Values estimated by a neural network for materials that may not exist.

Ni (Fm-3m), dilute Ti solute | ML-DFT-r2SCAN | E_sol relative to the pure solute element: -1.5 eV